Estimated by a model fitted to DFT

surrogate r2SCAN predicts that Sn_C with a neighbouring V_C, q = +2 in SiC (P63mc) (4H) has an activation energy for migration of 6.8 eV.
surrogate HSE06 predicts that silicon migration by the interstitial mechanism in AlAs (F-43m) (zinc-blende, charge -2) has a migration enthalpy of 1.05 eV.
ML-estimated r2SCAN gives diffusing B interstitials in the +1 charge state in Y2O3 (bixbyite) a kinetic barrier to long-range diffusion of 1.68 eV.
estimated r2SCAN predicts that interstitial Nb [+2] in C (diamond-cubic) has a long-range migration barrier of 2.56 eV.